Surrogate-model predictions

1. Al2O3 [R-3c], Te atom at an interstitial site in the -2 charge state, corundum: ML-estimated r2SCAN migration energy 2.05 eV
2. monoclinic HfO2, nearest-neighbour configuration of the Cu-on-Hf substitution and the Hf monovacancy: ML-estimated HSE06 energy released by the reaction Cu_Hf(-2) + v_Hf(0) → Cu_Hf–v_Hf(-2) 1.24 eV
3. 4H-SiC, germanium in place of one carbon atom next to phosphorus on the carbon site: ML-estimated HSE06 neutral-state association energy -0.13 eV
4. ZrO2 [P42/nmc], migration of interstitial iodine, tetragonal, charge +1: estimated r2SCAN migration barrier 1.14 eV